Estimates for ideal, clean interfaces

{"formula": "hexagonal MgB2(10-11) on a half-Heusler DyNiSb(100) substrate", "xc": "ML-predicted r²SCAN+rVV10", "remark": "this method failed a lab check: work of separation", "work of separation [J/m²]": 2.3}